MgB4O7 in Iba2 / ML-r2SCAN+rVV10 / calculated density 3.27 g cm⁻³
GdCd4O(BO3)3 in Cm / ML-hybrid DFT (HSE06) / αe 22.8 Å³ per formula unit
Hf2Rh4Au3 in C2/m / ML-DFT (r2SCAN) / electronic density of states at the Fermi level N(EF) 0.637 per eV per atom
NaLi2LaBi2 in P-3m1, interstitial N / ML-r2SCAN+rVV10, against HSE06's band edges / energy separation between the deepest defect level and the nearest band edge 0.142 eV
Cs2KLuF6 in Fm-3m / ML-DFT (r2SCAN) / modulus of elasticity in tension 42.6 GPa
BW6Mn5 in Immm / ML-DFT (r2SCAN) / Drude plasma energy (maximum over directions) 2.57 eV
SmPd3B in P-62m / ML-DFT (r2SCAN) / second-order elastic constant C12 115 GPa
ordered Sr1.5Ca0.5GeS4 in C2/c / ML-DFT (r2SCAN) / vibrational free energy at 1000 K -382 meV per atom